Neural-network predictions for known or invented materials.

ML-HSE06 hybrid DFT run on Mn₃As₂WO₉ in P4₃32 finished: electronic part of the relative permittivity (εel) = 4.0
ML-HSE06 hybrid DFT run on silver(II) sulfate in C2/c finished: electronic part of the relative permittivity (εel) = 4.4
ML-r2SCAN meta-GGA run on Ti₇SiC₄N₁₆ in P6₃mc finished: r2SCAN-calculated ε_inf = 9
ML-HSE06+D3 run on SnSbPOF in C2/m finished: electronic part of the relative permittivity (εel) = 8
ML-r2SCAN meta-GGA run on Tl2AgBi2O6F in P21 finished: electronic part of the relative permittivity (εel) = 5.9
ML-r2SCAN+U and HSE06 run on FeLaO₃ (iron lanthanum oxide) in P1̄ finished: electronic part of the relative permittivity (εel) = 4.7
ML-r2SCAN meta-GGA run on Y₈Sn₂Se₉O₆ in Pmmm finished: r2SCAN-calculated ε_inf = 7.9
ML-HSE06 hybrid DFT run on PrCa₃As₃ (praseodymium calcium arsenide) in P6₃/mmc finished: electronic part of the relative permittivity (εel) = 8
ML-r2SCAN meta-GGA run on Ca2Mg6Be4Te9S3 in Pc finished: electronic part of the relative permittivity (εel) = 5.4
ML-r2SCANh run on byströmite (magnesium antimonate) finished: electronic part of the relative permittivity (εel) = 3.7
ML-r2SCAN meta-GGA run on Ca₂Si₃O₈ in C2/m finished: r2SCAN-calculated ε_inf = 3.0
ML-r2SCAN+U and HSE06 run on MgFeCl₆ (magnesium iron chloride) in P1̄ finished: electronic part of the relative permittivity (εel) = 4.1
ML-r2SCAN and r2SCAN+rVV10 run on K₂Be₃Ge₂S₈ in C2 finished: electronic part of the relative permittivity (εel) = 4.4
ML-HSE06 hybrid DFT run on Ba2Ni7F18 in P-1 finished: electronic part of the relative permittivity (εel) = 2.4
ML-HSE06 hybrid DFT run on Ce₂CrSbS₆ in P2₁/c finished: electronic part of the relative permittivity (εel) = 9
ML-HSE06 hybrid DFT run on CoScZrO₅ (cobalt scandium zirconium oxide) in P1̄ finished: electronic part of the relative permittivity (εel) = 4.8